# A fitted model's guesses (not first-principles results)

| Crystal | Symmetry | Functional | B0 [GPa] |
|---|---|---|---|
| Ba₅Ta₆O₂₀ | P-1 | ML-r2SCAN+rVV10 | 118 |
| Sc₄SrNb₅ | I4/mmm | ML-r²SCAN | 63 |
| La2Rh4ZnGa | R-3m | ML-r²SCAN | 122 |
| SiIr5 | P-62m | ML-r²SCAN | 335 |